crystal  space group  case  functional  remark  result
Ag6Al11Cu6S24Tl  C2  -  ML-r²SCAN  -  heat of formation -0.86 eV/atom
R-3 CrGeTe3(0001) on C2/m AlNbO4(001), fit 2  -  -  ML-r²SCAN+rVV10 with HSE06 band edges  -  valence band offset ΔE_v (positive if lower in AlNbO4) 3.14 eV
intermetallic Pd2TaGa  Fm-3m  -  ML-r²SCAN  without LO-TO splitting  highest Γ-point phonon frequency 175 1/cm
rubidium thallium osmium oxide (Rb3TlOs2O8)  P-3m1  -  ML-r²SCAN  -  hole effective mass 17.4 m₀
amorphous Y55Si35Sc6Ti4 oxide  -  -  an ML model of a learned potential  -  density ρ 4.16 g/cc
Sc4PtGaO  Cmcm  (130) surface  an ML model of the study of adsorption in HSE06 (starting from r²SCAN's structures)  -  CO adsorption energy (HSE06) -2.27 eV
O7SeV2  Pmn2_1  (010) surface plane  ML-r²SCAN+D4  -  ionization potential 8.62 eV
intermetallic PtCu6Zn2  C2/m  -  ML-r²SCAN  -  K_0 163 GPa